Surrogate-model predictions

At the ML-r²SCAN+rVV10 level, fcc Cu(111) on an orthorhombic PdSi(101) substrate shows a work of separation of 2.81 J/m².